{"formula": "rubidium dihydrogen phosphite", "sg": "P21/c, monoclinic", "case": "point defect N_{O}", "xc": "ML-r²SCAN with HSE06 band edges", "remark": "further charges may be stable", "(0/+1) defect level above the top of the valence band [eV]": 1.94}
{"formula": "BaScZn5AgSe8", "sg": "Cm, monoclinic", "case": "point defect Se_{i}", "xc": "ML-r²SCAN+rVV10 with HSE06 band edges", "remark": "further charges may be stable", "(0/+1) defect level above the top of the valence band [eV]": 0.25}
{"formula": "Ba2Y2(B2O5)(BO3)2", "sg": "C2/c, monoclinic", "case": "point defect Va_{B}", "xc": "ML-r²SCAN with HSE06 band edges", "remark": "further charges may be stable", "(0/+1) defect level above the top of the valence band [eV]": 1.69}
{"formula": "gallium arsenide", "sg": "F-43m, cubic", "case": "point defect Si_{Ga}", "xc": "ML-DD-RSH-CAM", "remark": "further charges may be stable", "(0/+1) defect level above the top of the valence band [eV]": 1.53}
{"formula": "BaV2TeO8", "sg": "P21/c, monoclinic", "case": "point defect F_{O}", "xc": "ML-r²SCAN with HSE06 band edges", "remark": "further charges may be stable", "(0/+1) defect level above the top of the valence band [eV]": 2.14}
{"formula": "MnHf3O8", "sg": "Immm, orthorhombic", "case": "point defect Mg_{Mn}", "xc": "ML-DD-RSH-CAM", "remark": "further charges may be stable", "(0/+1) defect level above the top of the valence band [eV]": 0.98}
{"formula": "indium phosphide", "sg": "F-43m, cubic", "case": "point defect Ho_{In}", "xc": "ML-r²SCAN+rVV10 with HSE06 band edges", "remark": "further charges may be stable; 4f levels left out", "(0/+1) defect level above the top of the valence band [eV]": 0.01}
{"formula": "CsCuThTe3", "sg": "Cmcm, orthorhombic", "case": "point defect Nb_{Th}", "xc": "ML-HSE06", "remark": "further charges may be stable", "(0/+1) defect level above the top of the valence band [eV]": 0.34}